the tetragonal Ba2TiSi2O8 (100)/cubic indium phosphide (110) heterointerface was studied in ML-r2SCAN+rVV10 with HSE06 band edges, where its barrier height for electrons going from the substrate to the film equals 1.08 eV.